A fitted model's guesses for materials that may not exist (not first-principles results)

With ML-DFT-r2SCAN, we obtain for Cs2BaPb2UO9 (space group P-3c1) (temperature: 300) an average lattice thermal conductivity κL at 300 K without isotope scattering (Boltzmann transport equation, r2SCAN) of 2.54 W m-1 K-1.
With ML-r²SCAN+rVV10 with HSE06 band edges, we obtain for Pnma Li3PO4(110) on Fd-3m Si(100) a valence-band offset (Li3PO4 minus Si) of -4.16 eV.
Calculations on Sb(0001) on Zr-ended SrZrO3(010) (orthorhombic perovskite structure) with ML-r²SCAN+rVV10 with HSE06 band edges yield a barrier height ΦBn of 2.88 eV.
Calculations on P2_1/m NbSe3(10-1) on I4/mmm Sr3Ti2O7(001) with ML-r²SCAN+rVV10 with HSE06 band edges (remark: this method failed a lab check) yield a barrier height ΦBn of 2.53 eV.
Calculations on a-As0.46Ge0.46Mg0.08 with ML-r²SCAN+rVV10 (remark: a learned potential made the glass) yield a mass per unit volume of 4.92 g cm⁻³.
Calculations on the (010) surface of Rb12BaHf2I18 (space group Imm2) with ML-DFT-r2SCAN yield an IP of 3.03 eV.
With ML-r²SCAN+U, we obtain for SrIn(PO4)2 (space group P2_1/m) an estimated energy gap of 0.04 eV.
With ML-r²SCAN+rVV10, we obtain for the (0001) surface of Sr2SnS4 (space group R-3m) an IP of 6.81 eV.
With ML-r²SCAN+rVV10, we obtain for Rb3K3Sn2O3Br4 (space group Pmc21) a bulk elastic modulus of 21.3 GPa.
With ML-DFT-r2SCAN, we obtain for the (10-1) surface of AgPdNbO4 (space group P-1) an IP of 5.61 eV.
With ML-HSE06 on a learned potential's paths, we obtain for S migration by the vacancy mechanism in HfO(SO4) (space group C2/c) (charge: 3, path: the easiest) a diffusion energy barrier of 2.36 eV.
With ML-r²SCAN with HSE06 band edges, we obtain for the Sb_Al defect in ordered Al0.25In0.375Ga0.375Sb0.5P0.5 (space group P-1) (remark: further charges may be stable) a (+/0) thermodynamic transition level above the valence band edge of 0.70 eV.
With ML-RPBE, we obtain for the (11-20) surface of Sr2MgSn6 (space group P321) an Ead of N using RPBE of 0.51 eV.
Calculations on a film of Al(001) on MnP-type PdSi(011) with ML-r²SCAN+rVV10 (remark: this method failed a lab check) yield a work of separation W_sep of 2.13 J/m2.
Calculations on the O_i defect in ordered Mg0.75Zn0.25O (space group Pmmm) with ML-r²SCAN with HSE06 band edges (remark: further charges may be stable) yield a (0/-) thermodynamic transition level above the valence band edge of 3.39 eV.
Calculations on the (0001) surface of Ti3PtS6O2 (space group R-3m) with ML-r²SCAN+rVV10 yield an IP of 6.57 eV.